Machine-learning estimates, not calculations

Within ML-DFT (r2SCAN), As diffusing interstitially in zinc telluride (ZnTe) (q = 0) is found to have a migration barrier of 0.49 eV. Within estimated DFT (r2SCAN), diffusion of Hf-site Fe via Hf vacancies in monoclinic hafnia (P2<sub>1</sub>/c) (q = 0) is found to have a migration barrier of 3.21 eV. Diffusion of Ta-site Hf via Ta vacancies in WC-type tantalum mononitride (P-6m2) was studied in ML-estimated DFT (r2SCAN), where its migration barrier equals 4.17 eV. Within surrogate hybrid DFT (HSE06), Br diffusing interstitially in wurtzite beryllia (P6<sub>3</sub>mc) (q = +1) is found to have a migration barrier of 1.63 eV. Within ML-DFT (r2SCAN), Pd diffusing interstitially in anatase titania (I4<sub>1</sub>/amd) (q = +4) is found to have a migration barrier of 1.68 eV. Hf diffusing interstitially in bulk 2H-tungsten diselenide (P6<sub>3</sub>/mmc) (q = +1) was studied in surrogate DFT (r2SCAN), where its migration barrier equals 1.89 eV. Sn diffusing interstitially in orthorhombic disilicon dinitride oxide (Cmc2<sub>1</sub>) (q = +2) was studied in ML-predicted hybrid DFT (HSE06), where its migration barrier equals 0.91 eV. Fe diffusing interstitially in orthorhombic yttrium trifluoride (Pnma) (q = +1) was studied in ML-DFT (r2SCAN), where its migration barrier equals 1.15 eV. Within ML-predicted DFT (r2SCAN), Nb diffusing interstitially in 3C-silicon carbide (F-43m) (q = +1) is found to have a migration barrier of 1.68 eV. Within ML-DFT (r2SCAN), As migration by the interstitial mechanism in Sc2O3 (Ia-3) (bixbyite, charge +1) is found to have a migration barrier of 1.45 eV. Diffusion of Ga-site Na via Ga vacancies in gallium(III) nitride (GaN) (q = -5) was studied in estimated hybrid DFT (HSE06), where its migration barrier equals 2.29 eV. Within ML-predicted DFT (r2SCAN), Pt diffusing interstitially in ordered crystalline IGZO (P2/m) (q = +4) is found to have a migration barrier of 1.58 eV. Within ML-predicted DFT (r2SCAN), As migration by the vacancy mechanism in Y3Al5O12 (Ia-3d) (garnet, on O's site, paired with a vacancy of O, charge -1) is found to have a migration barrier of 3.71 eV. Within ML-DFT (r2SCAN), Nb diffusing interstitially in gallium antimonide (GaSb) (q = +3) is found to have a migration barrier of 1.51 eV. Pd diffusing interstitially in bixbyite indium(III) oxide (Ia-3) (q = +1) was studied in estimated DFT (r2SCAN), where its migration barrier equals 0.54 eV. Within estimated DFT (r2SCAN), Mg migration by the vacancy mechanism in ZrO2 (P42/nmc) (tetragonal, on Zr's site, paired with a vacancy of Zr, charge -6) is found to have a migration barrier of 2.44 eV. Ar diffusing interstitially in cuprite copper(I) oxide (Pn-3m) (q = 0) was studied in surrogate DFT (r2SCAN), where its migration barrier equals 0.25 eV. Se diffusing interstitially in rutile germania (P4<sub>2</sub>/mnm) (q = +2) was studied in ML-DFT (r2SCAN), where its migration barrier equals 1.08 eV. As migration by the vacancy mechanism in Al2O3 (C2/m) (θ-phase, on O's site, paired with a vacancy of O, charge -1) was studied in surrogate DFT (r2SCAN), where its migration barrier equals 4.23 eV. Within ML-estimated hybrid DFT (HSE06), Pd diffusing interstitially in cadmium telluride (CdTe) (q = +1) is found to have a migration barrier of 0.34 eV. He diffusing interstitially in elemental silver (Ag) was studied in ML-predicted DFT (r2SCAN), where its migration barrier equals 0.11 eV. Within ML-estimated DFT (r2SCAN), vanadium diffusing interstitially in indium(III) phosphide (InP) (q = +2) is found to have a migration barrier of 1.4 eV. Within estimated DFT (r2SCAN), K migration by the interstitial mechanism in BN (P63/mmc) (hexagonal, charge +1) is found to have a migration barrier of 0.43 eV. Pd diffusing interstitially in β-silicon nitride (P6<sub>3</sub>/m) (q = +2) was studied in ML-DFT (r2SCAN), where its migration barrier equals 0.44 eV.